Crystal	Theory	Remark	Work per unit area to separate the interface into two free surfaces [J/m²]
SrSn(010)/NbB(010), lattice match 4	ML-r2SCAN+rVV10	this method failed a lab check	1.72
AlF3(01-12)/HfSe3(001)	ML-r2SCAN+rVV10	this method failed a lab check	0.19
Pt(111)/LaCuOSe(102)	ML-r2SCAN+rVV10	this method failed a lab check	1.76
R-3m Sb2Te3(0001) on P-3c1 Mg4Nb2O9(0001)	ML-r2SCAN+rVV10	this method failed a lab check	0.36
R-3m RbHoO2(10-14) on Pnnm OsSb2(110)	ML-r2SCAN+rVV10	this method failed a lab check	0.49
NaF(100)/SrY2O4(001)	ML-r2SCAN+rVV10	this method failed a lab check	0.63
Pnma CaTiO3(010) on Pm-3m MgAg(110)	ML-r2SCAN+rVV10	this method failed a lab check	1.39
TbZn(110)/Nb2AlC(10-10), lattice match 4	ML-r2SCAN+rVV10	this method failed a lab check	2.24
4H SiC(11-20)/SrS2(112), lattice match 2	ML-r2SCAN+rVV10	this method failed a lab check	1.30
NdSb(100)/trigonal SiO2(10-11), lattice match 2	ML-r2SCAN+rVV10	this method failed a lab check	1.74
CaSe(100)/ZnAs2(100)	ML-r2SCAN+rVV10	this method failed a lab check	0.46
Mg3Sb2(0001)/Sc2O3(100)	ML-r2SCAN+rVV10	this method failed a lab check	1.68
HfB12(100)/BP(111)B	ML-r2SCAN+rVV10	this method failed a lab check	3.33
RbI(100)/NiAl(110)	ML-r2SCAN+rVV10	this method failed a lab check	0.34
AlGaN2(010) [wurtzite (10-10)]/hexagonal CdS(11-20)	ML-r2SCAN+rVV10	this method failed a lab check	1.08
Ta3AlC2(0001)/BeSiN2(100)	ML-r2SCAN+rVV10	this method failed a lab check	3.44